Surrogate-model predictions

compound & theory & remark & result \\
\hline
hexagonal tungsten diboride (0001) with a hcp osmium(10-11) overlayer & estimated r²SCAN+rVV10 & - & work of separation per unit area 7.09 J m-2 \\
thallium(0001)/magnesium titanate (0001) stack & estimated r²SCAN+rVV10 & this method failed a lab check: a work of adhesion's change between two substrates & interface separation energy 0.67 J m-2 \\
F-43m AlSb(110) on R3c BiAlO3(11-20) & estimated r²SCAN+rVV10 & - & work of separation per unit area 1.54 J m-2 \\
cubic zinc sulfide (110) with a rhombohedral sodium yttrium sulfide (10-14) overlayer & estimated r²SCAN+rVV10 & - & work of separation per unit area 0.69 J m-2 \\
α-Pt2Si(100) with a tetragonal Ba2Nb5O9(001) overlayer & estimated r²SCAN+rVV10 & - & work of separation per unit area 1.64 J m-2 \\
cubic lanthanum dihydride (110) with a tetragonal ditungsten boride (211) overlayer & estimated r²SCAN+rVV10 & - & work of separation per unit area 2.03 J m-2 \\
ruthenium(0001)/V-terminated vanadium aluminum carbide (0001) stack & estimated r²SCAN+rVV10 & this method has passed no lab check, and failed one on pairs that react & interface separation energy 6 J m-2 \\
Ag(001) on MoSi-ended Mo3Si(001) (A15 structure) & estimated r²SCAN+rVV10 & this method has passed no lab check, and failed one on pairs that react & interface separation energy 2.31 J m-2 \\